ML-r2SCAN predicts that Pt5P [C2/m] has an incompressibility of 231 GPa. ML-r2SCAN predicts that Y2ScRhPd2Sn3 [Amm2] has an incompressibility of 110 GPa.